Values estimated by a neural network for known or invented materials (not calculations)

crystal & symmetry & theory & remark & result \\
\hline
RuO$_2$(110)/single-layer WSi$_2$N$_4$ contact & - & ML-r2SCAN+rVV10 with HSE06 band edges & this method failed a lab check & n-type Schottky barrier 2.06 eV \\
Hf2TaPN4 & Fm-3m & ML-r2SCAN & - & K$_0$ 251 GPa \\